Estimates, from a fitted model

Columns: ML-estimated heat of formation [eV/atom]; ML-estimated bulk modulus B [gigapascals]
Si2N = -0.45, 94
Li2Ti4O9 = -3.13, 129
Pt(WO4)2 = -1.68, 82
Bi0.93O0.07 = -0.06, 39.2
Mg2C = -0.06, 98
Yb3Ga2 = -0.51, 42.8
Mg3Lu = -0.08, 45.9
Na3GaH6 = -0.18, 19.1
Ti0.43Hf0.57H2 = -0.48, 131
SrH4O2F2 = -2.07, 39.6
Nb2Co2PbO8 [No. 110] = -2.14, 114
IrNi2Ti = -0.51, 230
La7Au3 = -0.55, 43.4
LiAgO = -1.09, 61
MnLi2SO5 [C2/c] = -2.12, 61
SbPt3 [No. 223] = -0.32, 206
Mg(AlCl4)2 = -1.92, 12.8
Hg2H2O3 = -0.66, 32.2
perovskite TbGaO3 = -3.12, 189
Eu0.47La0.53Pd3 = -0.74, 124
BaPb2 = -0.55, 30.5
YZn4 = -0.38, 79
Al2CoGe = -0.36, 124
Gd2Tc2O7 = -2.73, 178
Ni2FeSn = -0.19, 149
SrBr2O4 = -1.00, 36.5
MnZnS2 = -1.02, 65
As3Ag = 0.03, 53
Zr3P4 = -1.33, 128
Au2I11 = -0.04, 12.4
LiAg5SO4 = -0.77, 60
VBi3 = -0.01, 44.1